Surrogate-model predictions

Formula, Theory, Remark, Interfacial work of separation [J m-2]
lead titanate (110) (Pm-3m) with a TaRu(111) (P4/mmm) overlayer, ML-r²SCAN+rVV10, this method failed a lab check: work of separation, 3.03
zinc sulfide (100) (F-43m) with a molybdenum trioxide (100) (Pnma) overlayer, ML-r²SCAN+rVV10, -, 0.55
titanium dioxide (112) (I41/amd) with a Sr3BiN(100) (Pm-3m) overlayer, ML-r²SCAN+rVV10, -, 1.54
germanium selenide (100) (Pnma) with a molybdenum disilicide (001) (I4/mmm) overlayer, ML-r²SCAN+rVV10, this method failed a lab check: work of separation, 0.79